# Output of a DFT surrogate (not simulated directly)

crystal  symmetry  system  functional  remark  result
Zr3Au on c-BN(110)  -  -  ML-r²SCAN  -  interfacial energy γ 2.5 J/m²
SrGa₂SiIr₂O₉  P321  -  ML-r²SCAN+D4  -  formation energy from the elements -2.0 eV atom⁻¹
Sc2TcAg  Fm-3m  -  ML-r²SCAN  -  G 43 GPa
yttrium dihydride (111) [Fm-3m]/cadmium selenide (0001)A [P6₃mc] interface  -  -  ML-r²SCAN+rVV10 with HSE06 band edges  this method failed a lab check  Schottky barrier Φ_n -0.3 eV
TlSc₃S₅(100) surface  C2/m  -  an ML model of the study of adsorption in HSE06 (starting from r²SCAN+rVV10's structures)  -  energy of adsorption of CO from the Heyd–Scuseria–Ernzerhof (HSE06) functional -0.4 eV
CaPd₆Ag₆(011) surface  Immm  -  ML-RPBE  -  ΔE_ads(CO) at the RPBE level -1.4 eV
CaCo5H7  P63mc  -  ML-r²SCAN  -  G 60 GPa
niobium-tin/gallium nitride (0001) metal-semiconductor junction  -  -  ML-r²SCAN  -  interfacial energy γ 0.6 J/m²
Pd₄Ga₃Ge  P-3m1  neutral Ge monovacancy, Ge-rich  ML-r²SCAN  -  ΔE_f 0.9 eV
film of AuZr on amorphous hafnium silicate  -  -  ML-r²SCAN  a learned potential made the glass  unrelaxed work of adhesion 1.9 J/m²
Gd₇In₂₁Ag₂Te₂Se₄₇  P-1  -  ML-r²SCAN  -  electronic part of the relative permittivity at the r²SCAN level 9
amorphous SiO₂/HfO₂ interface modified by an oxide layer of 50 at.% Dy and 50 at.% Y on a cation basis  -  -  ML-r²SCAN  a learned potential made the glass; this method failed a lab check; the HfO2 is largely crystalline  V_t shift -0.39 V
HfS2  P63/mmc  C on S's site  ML-r²SCAN+rVV10 with HSE06 band edges  further charges may be stable  (+/0) defect level above the top of the valence band 0.7 eV
zirconium nitride (100) [Fm-3m]/barium zirconate (100) [Pm-3m] interface  -  -  ML-r²SCAN+rVV10 with HSE06 band edges  this method failed a lab check  Schottky barrier Φ_n 0.2 eV
Zr₄Mn₃Rh  Pmmm  -  ML-GGA-PBEsol  -  estimated band gap E_g 0.0 eV
CaSnO3/KTa0.5Nb0.5O3 on BaHf0.75Ti0.25O3(001)  -  -  an ML model of a dielectric-dependent hybrid with spin–orbit coupling  this method failed a lab check  valence band offset E_v(CaSnO₃) − E_v(KTa₀.₅Nb₀.₅O₃) -0.8 eV